{"formula": "VSbO4 (vanadium antimonate)", "sg": "#14", "case": "(110)-oriented surface", "xc": "ML-r²SCAN", "specific surface energy [J m-2]": 1.1}
{"formula": "AcBeAs", "sg": "#194", "case": "(11-20)-oriented surface", "xc": "ML-r²SCAN", "specific surface energy [J m-2]": 1.0}
{"formula": "CuGa2AsSe2", "sg": "#36", "case": "(041)-oriented surface", "xc": "ML-r²SCAN", "specific surface energy [J m-2]": 0.5}
{"formula": "Hg8Cd7TaO16", "sg": "#12", "case": "(20-1)-oriented surface", "xc": "ML-r²SCAN", "specific surface energy [J m-2]": 0.4}
{"formula": "TiV7Si15", "sg": "#191", "case": "(11-22)-oriented surface", "xc": "ML-r²SCAN", "specific surface energy [J m-2]": 2.0}
{"formula": "NaAl3Ge", "sg": "#129", "case": "(104)-oriented surface", "xc": "ML-r²SCAN+rVV10", "specific surface energy [J m-2]": 0.7}
{"formula": "HfScMo", "sg": "#74", "case": "(211)-oriented surface", "xc": "ML-r²SCAN", "specific surface energy [J m-2]": 1.9}
{"formula": "IrPdZn4", "sg": "C2/m", "case": "(511) surface", "xc": "ML-r²SCAN", "specific surface energy [J m-2]": 1.3}
{"formula": "Mg9TaFe2Ir12", "sg": "P-4m2", "case": "(001) surface", "xc": "ML-r²SCAN", "specific surface energy [J m-2]": 2.2}
{"formula": "Sr2ZrGe3S9", "sg": "#6", "case": "(013)-oriented surface", "xc": "ML-r²SCAN+rVV10", "specific surface energy [J m-2]": 0.5}
{"formula": "Ba2ScMoO5N", "sg": "I4mm", "case": "(211) surface", "xc": "ML-r²SCAN", "specific surface energy [J m-2]": 1.1}
{"formula": "Ba2Ta3Zn9Ru6Pt2", "sg": "#160", "case": "(11-20)-oriented surface", "xc": "ML-r²SCAN", "specific surface energy [J m-2]": 1.4}
{"formula": "Na2TiMn8TeS16", "sg": "#216", "case": "(311)-oriented surface", "xc": "ML-r²SCAN", "specific surface energy [J m-2]": 0.4}
{"formula": "Pd9AuSn2", "sg": "P4/mmm", "case": "(112) surface", "xc": "ML-r²SCAN", "specific surface energy [J m-2]": 1.3}
{"formula": "CuBe31O32", "sg": "#42", "case": "(131)-oriented surface", "xc": "ML-r²SCAN", "specific surface energy [J m-2]": 1.6}
{"formula": "TaW3Si4", "sg": "Imm2", "case": "(112) surface", "xc": "ML-r²SCAN", "specific surface energy [J m-2]": 2.3}
{"formula": "La3YGa4O12", "sg": "#161", "case": "(02-21)-oriented surface", "xc": "ML-r²SCAN", "specific surface energy [J m-2]": 1.4}
{"formula": "Sr3LaSe4", "sg": "#166", "case": "(01-12)-oriented surface", "xc": "ML-r²SCAN+rVV10", "specific surface energy [J m-2]": 0.8}
{"formula": "Ag2Cu2O", "sg": "#166", "case": "(101)-oriented surface", "xc": "ML-r²SCAN+rVV10", "specific surface energy [J m-2]": 1.1}
{"formula": "NaAuH2", "sg": "#166", "case": "(10-14)-oriented surface", "xc": "ML-r²SCAN", "specific surface energy [J m-2]": 0.2}
{"formula": "LiYTi2O6", "sg": "#26", "case": "(010)-oriented surface", "xc": "ML-r²SCAN+rVV10", "specific surface energy [J m-2]": 1.4}
{"formula": "Ba3TiTa4O15", "sg": "Pc", "case": "(110) surface", "xc": "ML-r²SCAN", "specific surface energy [J m-2]": 1.1}
{"formula": "ScOSe", "sg": "I41/acd", "case": "(116) surface", "xc": "ML-r²SCAN", "specific surface energy [J m-2]": 0.6}
{"formula": "Sr2CdAlO4F", "sg": "#46", "case": "(010)-oriented surface", "xc": "ML-r²SCAN", "specific surface energy [J m-2]": 1.1}